Approximate values from a learned model for real and hypothetical materials:

With ML-r2SCAN, we obtain for AlCr<sub>4</sub>Nb (F-43m, no. 216) an intrinsic resistivity at 300 K of 24 μΩ-cm.
Calculations on CuPd (110) deposited on NiGe (111) with ML-r2SCAN+rVV10 (remark: this method failed a lab check) yield a work of separation (WoS) of 3.0 J/m2.
With ML-HSE06, we obtain for a zirconium substitutional on calcium (Zr<sub>Ca</sub>) in ordered Sr<sub>0.75</sub>Ca<sub>0.25</sub>Se (Cmmm, no. 65) (remark: further charges may be stable) a (0/-) charge transition level above the VBM of 3.2 eV.
Calculations on VSc<sub>2</sub>C<sub>2</sub>(1 0 -1) surface (C2/c, no. 15) with ML-r2SCAN yield a work function of 3.4 eV.
Calculations on Ag (111) deposited on CaTiO<sub>3</sub> (100) with ML-r2SCAN+rVV10 with HSE06 band edges yield an n-type barrier height of 0.3 eV.
With ML-r2SCAN, we obtain for crystalline ScTaN<sub>2</sub> in contact with amorphous HfO<sub>2</sub>, interfacial oxygen 2 nm⁻² (remark: a learned potential made the glass; this method failed a lab check) an effective metal work function of 4.0 eV.
Calculations on the Ga<sub>0.625</sub>In<sub>0.375</sub>P–AlAs heterointerface, strained to InP (001) with ML-HSE06+SOC (remark: this method failed a lab check) yield an electron barrier from In<sub>0.375</sub>Ga<sub>0.625</sub>P into AlAs of 0.1 eV.
With ML-r2SCAN, we obtain for MgY<sub>4</sub>N<sub>4</sub> (C2/m, no. 12) a bulk modulus B<sub>0</sub> of 128 GPa.
Calculations on amorphous Si67Al33 oxynitride with 19% N with ML-r2SCAN (remark: a learned potential made the glass) yield a dielectric constant κ (static) of 5.9.
Calculations on the β-Ga<sub>2</sub>O<sub>3</sub> (-201)/VB interface with ML-r2SCAN with HSE06 band edges (remark: this method failed a lab check) yield an n-type barrier height of -0.2 eV.
Calculations on Sb<sub>2</sub>SiTe(10-17) surface (R-3m, no. 166) with ML-RPBE yield a RPBE adsorption energy of H of 0.1 eV.
Calculations on Cu<sub>3</sub>CoZr<sub>4</sub> (Pmm2, no. 25) with ML-r2SCAN yield a predicted electronic band gap of 0.0 eV.
Calculations on melt-quenched amorphous Hf<sub>0.81</sub>Si<sub>0.19</sub>O<sub>1.24</sub>N<sub>0.51</sub> with ML-r2SCAN (remark: a learned potential made the glass) yield a dielectric constant κ (static) of 19.
Calculations on amorphous Ba0.8Ge0.2O1.2 on Si with ML-r2SCAN with hybrid band edges (remark: a learned potential made the glass; this method failed a lab check) yield an electron barrier from Si into Ba<sub>0.8</sub>Ge<sub>0.2</sub>O<sub>1.2</sub> of 1.1 eV.
Calculations on Ag<sub>5</sub>NaCl<sub>6</sub> (C2/m, no. 12) with ML-r2SCAN yield an effective mass of electrons of 0.3 m_0.
With ML-HSE06+SOC, we obtain for In0.3125Ga0.6875Sb/Al0.1875Ga0.8125Sb on InAs(001) (remark: this method failed a lab check) an electron barrier from In<sub>0.3125</sub>Ga<sub>0.6875</sub>Sb into Al<sub>0.1875</sub>Ga<sub>0.8125</sub>Sb of 0.3 eV.
With ML-r2SCAN with HSE06 band edges, we obtain for a lithium substitutional on strontium (Li<sub>Sr</sub>) in Sc<sub>2</sub>SrBa<sub>4</sub>Te<sub>3</sub>O<sub>14</sub> (P-1, no. 2) (Δμ at the growth limit of lowest defect ΔH<sub>f</sub>) (remark: further charges may be stable) an energy of defect formation with the Fermi level at the gap centre of 0.1 eV.
With ML-r2SCAN, we obtain for the molybdenum–titanium anti-site defect pair in InMo<sub>2</sub>Ti<sub>8</sub> (C2/m, no. 12) (charge: 0) a ΔE for site exchange of a nearby atom pair of -0.1 eV.
Calculations on AgRhCs<sub>2</sub>H<sub>6</sub> (P-3m1, no. 164) with ML-r2SCAN yield an effective mass of holes of 4 m_0.
With ML-r2SCAN, we obtain for SnGaPdBa (R3m, no. 160) a plasma energy of 4.2 eV.
With ML-r2SCAN+U and HSE06, we obtain for FeSrF<sub>5</sub> (P2<sub>1</sub>/c, no. 14) an ε(0) of 9.
Calculations on the Pb<sub>0.5</sub>Sr<sub>0.5</sub>TiO<sub>3</sub>–PbTi<sub>0.75</sub>Hf<sub>0.25</sub>O<sub>3</sub> heterointerface, strained to NdGaO<sub>3</sub> (001) with an ML model of a dielectric-dependent hybrid+SOC (remark: this method failed a lab check) yield an electron barrier from Sr<sub>0.5</sub>Pb<sub>0.5</sub>TiO<sub>3</sub> into PbHf<sub>0.25</sub>Ti<sub>0.75</sub>O<sub>3</sub> of -0.1 eV.
Calculations on Pt<sub>3</sub>Pd<sub>2</sub>Ag<sub>3</sub>Nb<sub>4</sub> (Pm, no. 6) with ML-PBEsol yield an intrinsic resistivity at 300 K of 31 μΩ-cm.
Calculations on Ca<sub>2</sub>BaO<sub>3</sub> (P3, no. 143) with ML-r2SCAN (remark: without LO-TO splitting) yield a highest optical phonon frequency at Γ of 489 cm^-1.
With ML-r2SCAN, we obtain for largely disordered AlZr in contact with amorphous Al<sub>2</sub>O<sub>3</sub> (remark: a learned potential made the glass; this method failed a lab check) an effective metal work function of 3.6 eV.
With ML-r2SCAN, we obtain for the nickel–zinc anti-site defect pair in ZnTa<sub>2</sub>Ni (Fm-3m, no. 225) (charge: 0) a ΔE for site exchange of a nearby atom pair of 0.0 eV.
Calculations on Ca<sub>2</sub>BaGeO<sub>5</sub>(0 1 -1) surface (P1, no. 1) with ML-r2SCAN yield an ionization energy of 4.6 eV.
Calculations on TaGeSbO6 (Pca21) with ML-r2SCAN+U yield a modulus of elasticity in shear of 67 GPa.
With ML-r2SCAN, we obtain for Mn8V3Cu3Si6B24 (P2/m) a predicted electronic band gap of 0.0 eV.
Calculations on Cr<sub>2</sub>MgN<sub>4</sub> (Pbcn, no. 60) with ML-r2SCAN yield a modulus of elasticity in shear of 83 GPa.
Calculations on a substitutional Mg impurity at the Sm site in SmBi$_2$O$_4$Br (P4/mmm) with an ML model of the study of a defect (r2SCAN, against HSE06's band edges, with one trapped carrier's self-interaction removed) (remark: further charges may be stable) yield an E<sub>form</sub> (mid-gap Fermi level, growth conditions favoring the defect) of 1.6 eV.
With ML-r2SCAN+U, we obtain for MnLiNaO<sub>3</sub> (C2/m, no. 12) a modulus of elasticity in shear of 77 GPa.